Q: What does an ML model of the study of adsorption in HSE06+D4 (starting from r2SCAN+rVV10's structures) give for the (100) face of SnSiS3 (P21/c, #14)?
A: The adsorption energy of CO by HSE06+D4 is -0.2 eV.